Machine-learning estimates, not calculations

* film of cubic Cr3Si (111) on hexagonal Ba4Ta2O9 (0001): surrogate r²SCAN+rVV10 (remark: this method failed a lab check: work of separation) W_sep 0.95 J m-2
* film of cubic LaTe (100) on cubic TiTc (110): surrogate r²SCAN+rVV10 W_sep 2.18 J m-2
* P42/mnm TiO2(100) on Fd-3m Ge(100): surrogate r²SCAN+rVV10 W_sep 0.8 J m-2
* film of tetragonal NbP (101) on hexagonal Ti3Al (0001): surrogate r²SCAN+rVV10 W_sep 4.15 J m-2
* film of cubic Al (110) on cubic ThN (100): surrogate r²SCAN+rVV10 W_sep 1.66 J m-2
* Pm-3m TiRu(100) on P4/mmm SrNb4O6(001): surrogate r²SCAN+rVV10 W_sep 3.56 J m-2
* Fd-3m Si(110) on Fm-3m NaCl(110): surrogate r²SCAN+rVV10 W_sep 0.62 J m-2
* Pa-3 PdSb2(110) on Pm-3m Ca3SnO(110): surrogate r²SCAN+rVV10 (remark: this method failed a lab check: work of separation) W_sep 1.7 J m-2
* In (101)/MoB (110): surrogate r²SCAN+rVV10 (remark: this method has passed no lab check, and failed one on pairs that react) W_sep 2.04 J m-2
* film of monoclinic Ir4Si5 (001) on trigonal CaZn2P2 (0001): surrogate r²SCAN+rVV10 (remark: this method failed a lab check: work of separation) W_sep 1.67 J m-2
* film of cubic HfIr3 (100) on cubic Ag (111): surrogate r²SCAN+rVV10 W_sep 3.29 J m-2
* film of hexagonal AuSn (10-11) on tetragonal Ca4P2O (001): surrogate r²SCAN+rVV10 (remark: this method failed a lab check: work of separation) W_sep 1.4 J m-2
* film of cubic Co2FeGa (100) on cubic NbC (100): surrogate r²SCAN+rVV10 W_sep 3.05 J m-2
* film of cubic TmIn3 (110) on cubic K (110): surrogate r²SCAN+rVV10 W_sep 0.95 J m-2
* film of cubic TiRu (110) on tetragonal IrO2 (110): surrogate r²SCAN+rVV10 W_sep 4.94 J m-2
* Sc (0001)/LiGaO2 (010): surrogate r²SCAN+rVV10 (remark: this method failed a lab check: a work of adhesion's change between two substrates) W_sep 3.57 J m-2